A fitted model's guesses (not first-principles results)

formula, symmetry, method, E_bind of the hole polaron [meV]
In2 Se4 Zn1, "I4̄2m, no. 121", ML-r2SCAN+rVV10 and r2SCAN, 22.5
HfZr2Tl6Te3Se6, P21/m, ML-r2SCAN+rVV10 and r2SCAN, 16.8